Rough figures, taken from calculations and perturbed at random

At the approximate HSE06 level, a single Mg atom replacing Hf with a single Sn atom replacing Hf as its nearest neighbour in monoclinic HfO2 shows an association energy for Mg_Hf(-2) + Sn_Hf(0) → Mg_Hf–Sn_Hf(-2) of 0.3 eV.